Calculated results with some random noise added

Formula	Symmetry	Case	Theory	Remark	Result
beta-Si3N4	P63/m	Hf on Si's site next to Hf on Si's site	approximate HSE06	-	transition level below conduction band (0/-1) 1.88 eV
InGaZnO4	P2/m	Li on Zn's site next to Li on Zn's site, an ordered alloy	approximate HSE06	the host may rearrange around Li_Zn–Li_Zn(+1); a lower state of Li_Zn–Li_Zn(+1) may be missing; the host may rearrange around Li_Zn–Li_Zn(0)	transition level below conduction band (+1/0) 2.52 eV
o-HfO2	Pca21, #29	N-vacancy pair (N_O–V_O)	approximate HSE06	N_O–v_O(+5) may not be converged; a level of N_O–v_O may be missing	transition level below conduction band (+5/+3) 5.18 eV
alpha-Al2O3	R-3c	La on Al's site next to interstitial Cu	approximate HSE06	La_Al–Cu_i(+2) is lower with its parts further apart	transition level below conduction band (+3/+2) 6.69 eV
Si	-	Ag-H pair (Ag_Si–H_i)	approximate HSE06	at or just beyond a band edge in HSE06	transition level below conduction band (+2/+1) 1.11 eV
AlAs	-	Te-H pair (Te_As–H_i)	approximate HSE06	Te_As–H_i(+2) is lower with its parts further apart	transition level below conduction band (+2/0) 1.68 eV
4H-SiC	-	P-O pair (P_C–O_i)	approximate HSE06	P_C–O_i(+1) is lower with its parts further apart; at or just beyond a band edge in HSE06	transition level below conduction band (+3/+1) 2.83 eV
argutite (GeO2)	-	N-N pair (N_O–N_O)	approximate HSE06	-	transition level below conduction band (+2/0) 2.42 eV
alpha-quartz SiO2	P3221	Hf on Si's site next to S on O's site	approximate HSE06	the host may rearrange around Hf_Si–S_O(+2)	transition level below conduction band (+2/+1) 6.85 eV
AlN	-	Ge-vacancy pair (Ge_Al–V_N)	approximate HSE06	Ge_Al–v_N(-4) may not be converged; a lower state of Ge_Al–v_N(-3) may be missing	transition level below conduction band (-3/-4) 0.77 eV
sinoite (Si2N2O)	-	B-C pair (B_Si–C_N)	approximate HSE06	B_Si–C_N(+2) has rearranged away from the named sites; the host may rearrange around B_Si–C_N(+2); B_Si–C_N can rearrange into a lower defect	transition level below conduction band (+2/0) 6.43 eV
rutile SnO2	-	Ga-Ga pair (Ga_Sn–Ga_Sn)	approximate HSE06	the host may rearrange around Ga_Sn–Ga_Sn(+1)	transition level below conduction band (+1/0) 2.17 eV
GaAs	-	Zn-vacancy pair (Zn_Ga–V_Ga)	approximate HSE06	the host may rearrange around Zn_Ga–v_Ga(-1); Zn_Ga–v_Ga can rearrange into a lower defect	transition level below conduction band (-1/-2) 0.96 eV
MgO	-	Al-vacancy pair (Al_Mg–V_Mg)	approximate HSE06	-	transition level below conduction band (0/-1) 5.79 eV
BN	F-43m, #216	C-vacancy pair (C_N–V_N)	approximate HSE06	C_N–v_N can rearrange into a lower defect	transition level below conduction band (0/-1) 0.36 eV